# ML estimates

[ML-r2SCAN+rVV10 with HSE06 band edges] Os(0001)/LaAlO3(10−14) stack: Schottky barrier height for electrons = 1.9 eV
[ML-r2SCAN+rVV10 with HSE06 band edges] Sn(100)/BaO-terminated BaZrO3(001) stack: Schottky barrier height for electrons = 1.3 eV